Surrogate-model predictions for materials that may not exist:

When orthorhombic RbMgAgSeS [Cmme, #67] is calculated with ML-r²SCAN+rVV10 (remark: without LO-TO splitting), the top zone-centre optical mode is 374 cm⁻¹. When orthorhombic Si3Ge4PPt4 [Pnma, #62] is calculated with ML-DFT-r2SCAN, the predicted band-gap energy is 0.00 eV. We ran ML-r²SCAN with hybrid band edges on an a-Si0.8Al0.2O1.9/4H-SiC gate stack (remark: a learned potential made the glass; this method failed a lab check) and found that its conduction-band offset ΔEc (Si0.8Al0.2O1.9 minus 4H-SiC) is 2.57 eV. We ran ML-DFT-r2SCAN on one lithium and one indium atom with their lattice sites swapped in rhombohedral LiInSe2 (lithium selenoindate) [R-3m, #166] (charge: 0) and found that its formation energy of a close antisite pair is 0.80 eV. We ran ML-DFT-HSE06 on Ca2NiNb2O8 [C2/c] and found that its clamped-ion dielectric permittivity ε(∞) is 4.12. We ran ML-r²SCAN+U on rhombohedral Cr5O12 [R-3, #148] and found that its hole mass is 20.5 m_e. We ran ML-r²SCAN with HSE06 band edges on a film of Mo2N on GaN(000-1) (remark: this method failed a lab check) and found that its n-type barrier height is 1.37 eV. We ran ML-DFT-r2SCAN on a-Al2O3 with a largely disordered LuZr metal gate, with 2 interfacial O atoms per nm² (remark: a learned potential made the glass) and found that its rigid work of separation is 4.28 J m-2. When monoclinic KMgPO4·H2O [Pc, #7] is calculated with ML-DFT-r2SCAN, the electron effective mass m* is 0.49 m_e. We ran ML-r²SCAN with HSE06's shift on glassy Se65Si19As8S8 (remark: a learned potential made the glass; this method failed a lab check) and found that its predicted Tauc optical gap is 1.94 eV. We ran ML-DFT-r2SCAN on glassy La2O3–Al2O3–ZrO2 (34.2 mol% La2O3, 32.5 mol% Al2O3, 33.3 mol% ZrO2) (remark: a learned potential made the glass) and found that its static relative permittivity εr is 18.7. When Cr on Mg's site in MgCd3Te4 [Amm2] is calculated with ML-r²SCAN+rVV10 with HSE06 band edges (remark: further charges may be stable), the transition level ε(0/1-) measured from the VBM is 1.47 eV.